These calculated values have been blurred a little, so none is exact

HfO2, F_O with a neighbouring V_O with charge +1, monoclinic by approximate HSE06 => migration barrier (within the (1 0 0) plane) 3.57 eV
wurtzite AlN, zirconium substituting for aluminum paired with a vacancy on the nitrogen site by approximate HSE06 => complex binding energy, Zr_Al(+1) + v_N(+2) → Zr_Al–v_N(+3) -0.55 eV
m-ZrO2, Y on Zr's site next to Y on Zr's site by approximate HSE06 => 0/-2 level, VBM-referenced 1.05 eV
hexagonal La2O3, substitutional carbon on the lanthanum sublattice by approximate HSE06 (remark: C_La(-3) can rearrange into a lower defect; C_La can rearrange into a lower defect; the host may rearrange around C_La(-4); the host may rearrange around C_La(-3)) => transition level for -3/-4 relative to the VBM 4.06 eV
rock-salt MgO, Ga on the Mg sublattice next to a single Ga atom replacing Mg by approximate HSE06 => +2/0 level, VBM-referenced 5.21 eV
SiGe in F-43m, Br migration by the interstitial mechanism, ordered zinc-blende, charge +1 by approximate r2SCAN (remark: At the highest saddle the closed shell isn't the lowest electronic state) => diffusion barrier (in all three dimensions) 1.92 eV
wurtzite GaN, N vacancy and a single Zn atom replacing Ga on neighbouring sites by approximate HSE06 => transition level below conduction band (+2/0) 2.17 eV
theta-Al2O3 in C2/m, Mg_Al substitutional defect next to one Ga atom in place of a host Al atom by approximate HSE06 => (0/-1) level measured from the valence band maximum 1.4 eV
α-quartz SiO2, Al_Si-H_i complex by approximate HSE06 (remark: Al_Si–H_i(-2) is lower with its parts further apart) => binding energy (positive if they attract) (Fermi level at the conduction band's bottom) -1.4 eV
hafnon, HfSiO4, first-neighbour pair formed by Si substituting for Hf and an empty O lattice site by approximate HSE06 => binding energy (positive if they attract) (between neutral defects) -0.03 eV
germanium, nearest-neighbour pair of a single P atom replacing Ge and a single S atom replacing Ge by approximate HSE06 (remark: at or just beyond a band edge in HSE06) => transition level above valence band (+1/-1) 0.4 eV
zinc-blende SiC, Si vacancy with O occupying one C site as its nearest neighbour by approximate HSE06 => 0/-1 charge-state transition energy above the VBM 2.53 eV